Calculated results with some random noise added

Compound, Space group, System, Theory, Remark, Result
monoclinic HfO2, P21/c, N on the O sublattice with N on the O sublattice as its nearest neighbour, approximate HSE06, -, binding energy (attraction positive) for N_O(+2) + N_O(+2) → N_O–N_O(+4) 2.89 eV
α-Al2O3, -, Mg_Al-V_Al pair, approximate HSE06, Mg_Al–v_Al(-4) may not be converged; Mg_Al–v_Al can rearrange into a lower defect; v_Al can rearrange into a lower defect, binding energy of the complex formed via Mg_Al(-1) + v_Al(-3) → Mg_Al–v_Al(-4) -1.64 eV
4H-SiC, -, "extra, interstitial F atom beside O on the C site", approximate HSE06, -, energy gain upon O_C(+1) + F_i(-1) → O_C–F_i(0) 2.25 eV
diamond, -, C monovacancy and Be substituting for C on neighbouring sites, approximate HSE06, -, reaction energy gain for Be_C(-1) + v_C(0) → Be_C–v_C(-1) 4.28 eV
monoclinic ZrO2, P21/c, Sc substituting for Zr immediately neighbouring the La_Zr substitutional defect, approximate HSE06, the host may rearrange around La_Zr–Sc_Zr(+1); a lower state of La_Zr–Sc_Zr(+1) may be missing; the host may rearrange around La_Zr–Sc_Zr(0), position of the +1/0 level above the VBM 1.43 eV
"Hf0.5Zr0.5O2 in hafnia's polar orthorhombic form, with Hf and Zr in alternate (001) planes", -, oxygen vacancy beside lanthanum in place of one zirconium atom, approximate HSE06, -, CBM-referenced depth of ε(+2/+1) 5.07 eV
wurtzite GaN, -, P-on-N substitution in the first coordination shell of substitutional Mn on the Ga site, approximate HSE06, -, binding energy (attraction positive) for Mn_Ga(-1) + P_N(0) → Mn_Ga–P_N(-1) -0.4 eV
zinc-blende GaAs, -, Be_Ga with a neighbouring V_Ga with charge -4, approximate HSE06, "The guest and the vacancy have formal charges of one sign, so they may repel, and be kept together only by the definition", migration energy (in all three dimensions) 2.45 eV